According to ML-r2SCAN, orthorhombic Mg2O23Sr6V6 in No. 57 has a transverse wave speed cT of 3.19 km s⁻¹.